# ML estimates for real and hypothetical materials

We ran ML-r2SCAN meta-GGA on Y5Pd2Cd (I4/mcm) and found that its shear modulus is 15.8 GPa.
When Sr2MnSb4AsPd2 (P1, no. 1) is calculated with ML-r2SCAN meta-GGA, the shear modulus is 20.5 GPa.
We ran ML-r2SCAN meta-GGA on CdSiF6 (P312, no. 149) and found that its shear modulus is 26.6 GPa.
We ran ML-r2SCAN meta-GGA on Pt5Cu2Al (Pbam) and found that its shear modulus is 72 GPa.